Within an ML model of a dielectric-dependent hybrid with spin–orbit coupling, the junction between β-(Al0.625Ga0.375)2O3 and β-(In0.25Ga0.75)2O3, strained to β-In0.25Ga1.75O3 (010) (remark: this method failed a lab check) is found to have a valence band step from the second layer to the first layer of -0.06 eV.
the junction between NaTa0.25Sb0.75O3 and AgNbO3, strained to Sr0.5Pb0.5Hf0.25Sn0.75O3 (001) was studied in an ML model of a dielectric-dependent hybrid with spin–orbit coupling (remark: this method failed a lab check), where its valence band step from the second layer to the first layer equals -1.08 eV.